Properties predicted by machine learning for real and hypothetical materials

1. AlN(10-10)–Pt5Ga3 interface: ML-DFT-r2SCAN interface energy 1.7 J/m²
2. ZnTe0.6875S0.3125/AlP heterostructure on a (001) In0.875Al0.125As substrate: ML-HSE06 + SOC (remark: this method failed a lab check) hole barrier from the first layer into the second 0.3 eV
3. Ba6Al5N [R-3c], (0001) surface: ML-r²SCAN+rVV10 surface energy 0.6 J/m2
4. Rb2SnTe2Se [#2], V_Se, at the allowed chemical potentials that minimize its formation energy: ML-r²SCAN+rVV10 with HSE06 band edges (remark: further charges may be stable) formation energy with Fermi level in mid gap 0.8 eV
5. Rb8Pa7NbS3O21 [P-1]: ML-DFT-r2SCAN bulk modulus 68 GPa
6. NbV6Mo [#38]: ML-DFT-r2SCAN predicted band gap 0.0 eV
7. Pd2Ga on BP(001): ML-DFT-r2SCAN interface energy 1.1 J/m²
8. Ga0.25Al0.75P/AlSb0.1875P0.8125 heterostructure on a (001) Al0.875Ga0.125As substrate: ML-HSE06 + SOC (remark: this method failed a lab check) electron barrier from the first layer into the second 0.0 eV